Surrogate-model predictions

La(001)/IrSi(011) (MnP structure)
functional: ML-predicted r2SCAN+rVV10
remark: this method has passed no lab check, and failed one on pairs that react
work of separation: 3.36 J m-2

Immm CsS(010) on P-3m1 Hf2N2S(0001)
functional: ML-predicted r2SCAN+rVV10
work of separation: 0.47 J m-2